Calculated results with some random noise added

crystal	case	method	binding energy when E_F lies at the conduction band's bottom [eV]
Si-I	nearest-neighbor pair of a Cu atom at an interstitial site and Ge substituting for Si	approximate HSE06	-0.46